Machine-learning estimates, not calculations

Si(i) carrying total charge +2 in Cu2O (cuprite) was studied in ML-predicted r2SCAN, where its energy barrier for diffusion (excluding formation) equals 0.81 eV. Magnesium in place of one molybdenum atom paired with a chlorine atom at an interstitial site in 2H-MoS2 in P63/mmc was studied in ML-predicted HSE06, where its reaction energy gain for Mg_Mo(-2) + Cl_i(0) → Mg_Mo–Cl_i(-2) equals 1.69 eV.